Estimated by a model fitted to DFT

formula, space group, case, theory, remark, result
low quartz (O2Si), -, Na in an interstitial position adjacent to a Zn dopant on a Si site (Na(i)–Zn(Si)), ML-predicted DFT-HSE06, shallow levels aren't counted, transition level above valence band (0/-1) 1.74 eV
ordered Hf0.5Zr0.5O2, #7, "Lu dopant on a Zr site adjacent to a La dopant on a Zr site (LuZr–LaZr), ordered alloy", ML-DFT-HSE06, -, binding energy (positive if they attract) (Fermi level at the conduction band's bottom) -0.15 eV
beta-N4Si3, -, vanadium in an interstitial position adjacent to a Ge dopant on a Si site, surrogate DFT-HSE06, shallow levels aren't counted, transition level above valence band (-1/-2) 5.15 eV
HfSiO4, I41/amd, Mo on Hf's site next to Zr on Hf's site, surrogate DFT-HSE06, -, binding energy (positive if they attract) (Mo_Hf(+2) + Zr_Hf(0) → Mo_Hf–Zr_Hf(+2)) -0.09 eV
CdTe, #216, "Mn interstitial migration, zinc-blende, 3+ charge state", ML-DFT-r2SCAN, -, migration barrier 0.81 eV
wurtzite ZnO, P63mc, N on O's site next to interstitial Cu, ML-DFT-HSE06, -, binding energy (positive if they attract) (N_O(-1) + Cu_i(+1) → N_O–Cu_i(0)) 0.97 eV
HfO2, #29, "diffusion of the Fe(Hf)-Va(Hf) complex, polar orthorhombic, 3- charge state", ML-estimated DFT-r2SCAN, -, migration barrier 2.78 eV
zinc-blende GaAs, F-43m, Ge on Ga's site next to Se on As's site, ML-predicted DFT-HSE06, -, binding energy (positive if they attract) (between neutral defects) 0.07 eV
Si-I, -, substitutional Te adjacent to substitutional Li (TeSi–LiSi), ML-estimated DFT-HSE06, -, binding energy (positive if they attract) (Li_Si(-1) + Te_Si(0) → Li_Si–Te_Si(-1)) 1.86 eV
α-Al2O3, R-3c, La on Al's site next to W on Al's site, ML-DFT-HSE06, -, binding energy (positive if they attract) (La_Al(0) + W_Al(-2) → La_Al–W_Al(-2)) 0.61 eV
zinc-blende ZnSe, -, In on Zn's site next to K on Zn's site, surrogate DFT-HSE06, -, binding energy (positive if they attract) (In_Zn(+1) + K_Zn(-1) → In_Zn–K_Zn(0)) 0.36 eV
4H-CSi, -, Fe in an interstitial position adjacent to a Cl dopant on a C site (Fe(i)–Cl(C)), ML-estimated DFT-HSE06, shallow levels aren't counted, transition level above valence band (+2/+1) 1.9 eV